# Approximate values from a learned model (not simulated directly)

ML-PBEsol gives a (1 1 0)-oriented surface of TaSe [I4$_{1}$md, no. 109] a surface energy of 0.76 J/m².
ML-r2SCAN+rVV10 predicts that a (1 1 0)-oriented surface of uranium diantimonide [P4/nmm, no. 129] has a surface energy of 1.04 J/m².
ML-r2SCAN predicts that a (2 1 0)-oriented surface of GaIn$_{3}$P$_{4}$ [P$\bar{4}$3m, no. 215] has a surface energy of 0.97 J/m².
ML-r2SCAN+rVV10 predicts that a (0 1 0)-oriented surface of Fr$_{3}$AsO [Cm, no. 8] has a surface energy of 0.25 J/m².